Rough figures, taken from calculations and perturbed at random

crystal; symmetry; system; method; remark; result
3C-SiC; F4̄3m, #216; migration of the Pt interstitial, doubly positive; approximate DFT-HSE06; -; three-dimensional migration energy 2.26 eV
baddeleyite-type HfO₂; -; complex of Sc at the Hf position and F at an interstitial site; approximate DFT-HSE06; "Sc_Hf–F_i(0) can rearrange into a lower defect; the host may rearrange around Sc_Hf–F_i(0); Sc_Hf–F_i can rearrange into a lower defect; the host may rearrange around F_i(0); F_i can rearrange into a lower defect"; Eb for neutral defects (isolated defects minus complex) 1.27 eV